compound & method & remark & effective work function [eV] \\
\hline
Ru₃Au/a-SiO₂ stack & ML-r2SCAN meta-GGA & a learned potential made the glass; this method failed a lab check & 4.5 \\
largely disordered Zn₃Ir/a-HfO₂ stack & ML-r2SCAN meta-GGA & a learned potential made the glass; this method failed a lab check & 4.0 \\
W3Bi on amorphous HfO2 & ML-r2SCAN meta-GGA & a learned potential made the glass; this method failed a lab check & 4.2 \\
BaLa/a-SiO₂ stack & ML-r2SCAN meta-GGA & a learned potential made the glass; this method failed a lab check & 2.8 \\
crystalline NbVN₂/a-ZrO₂ stack & ML-r2SCAN meta-GGA & a learned potential made the glass; this method failed a lab check & 3.7 \\
largely disordered Y₃Tl/a-ZrO₂ stack & ML-r2SCAN meta-GGA & a learned potential made the glass; this method failed a lab check & 3.5 \\
crystalline Mo3Ta on amorphous HfO2 with 4.5 O/nm² between them & ML-r2SCAN meta-GGA & a learned potential made the glass; this method failed a lab check & 4.1 \\
crystalline HfTiC₂/a-ZrO₂ stack & ML-r2SCAN meta-GGA & a learned potential made the glass; this method failed a lab check & 4.6 \\
Hf3Pt on amorphous SiO2 & ML-r2SCAN meta-GGA & a learned potential made the glass; this method failed a lab check & 3.7 \\
AlSi/a-Al₂O₃ stack & ML-r2SCAN meta-GGA & a learned potential made the glass; this method failed a lab check & 3.7 \\
Si₃Pt/a-HfSiO₄ stack & ML-r2SCAN meta-GGA & a learned potential made the glass; this method failed a lab check & 4.2 \\
crystalline Mo3TiN4 on amorphous ZrO2 & ML-r2SCAN meta-GGA & a learned potential made the glass; this method failed a lab check & 3.8 \\
AuV/a-HfO₂ stack & ML-r2SCAN meta-GGA & a learned potential made the glass; this method failed a lab check & 4.1 \\
AuZr/a-SiO₂ stack & ML-r2SCAN meta-GGA & a learned potential made the glass; this method failed a lab check & 3.9 \\
crystalline AgIr/a-Al₂O₃ stack & ML-r2SCAN meta-GGA & a learned potential made the glass; this method failed a lab check & 4.7 \\
Mn₃Co/a-HfO₂ stack & ML-r2SCAN meta-GGA & a learned potential made the glass; this method failed a lab check & 4.1 \\
crystalline CrNb/a-ZrO₂ stack, with 7 interfacial O atoms per nm² & ML-r2SCAN meta-GGA & a learned potential made the glass; this method failed a lab check & 4.0 \\
crystalline V₃MoC₄/a-ZrO₂ stack, with 4.5 interfacial O atoms per nm² & ML-r2SCAN meta-GGA & a learned potential made the glass; this method failed a lab check & 4.0 \\
crystalline WZrN₂/a-Al₂O₃ stack, with 2 interfacial O atoms per nm² & ML-r2SCAN meta-GGA & a learned potential made the glass; this method failed a lab check & 4.6 \\
largely disordered Zr₃Ni/a-HfO₂ stack & ML-r2SCAN meta-GGA & a learned potential made the glass; this method failed a lab check & 3.6 \\
Mn3Al on amorphous ZrO2 & ML-r2SCAN meta-GGA & a learned potential made the glass; this method failed a lab check & 3.9 \\
crystalline Zn₃Y/a-HfO₂ stack, with 2 interfacial O atoms per nm² & ML-r2SCAN meta-GGA & a learned potential made the glass; this method failed a lab check & 3.7 \\
Cu₃Sb/a-ZrO₂ stack & ML-r2SCAN meta-GGA & a learned potential made the glass; this method failed a lab check & 4.3 \\
crystalline N₃Ir/a-Al₂O₃ stack & ML-r2SCAN meta-GGA & a learned potential made the glass; this method failed a lab check & 4.5 \\